Estimates for ideal, clean interfaces

[ML-estimated r2SCAN+rVV10] fcc Ni(100) on a rhombohedral CaCN2(01-12) substrate (remark: this method failed a lab check: work of separation): work of separation W_sep = 0.99 J m⁻²
[ML-estimated r2SCAN+rVV10] Co(0001) on Ta-ended Ta2AlC(0001) (211 MAX structure) (remark: this method has passed no lab check, and failed one on pairs that react): work of separation W_sep = 5.2 J m⁻²
[ML-estimated r2SCAN+rVV10] Pm-3n Mo3Si(110) on Pmc21 ScAlN2(110) [wurtzite (10-10)] (remark: this method failed a lab check: work of separation): work of separation W_sep = 2.92 J m⁻²
[ML-estimated r2SCAN+rVV10] tetragonal FePt(100) on a cubic TiW(100) [bcc (100)] substrate: work of separation W_sep = 5.19 J m⁻²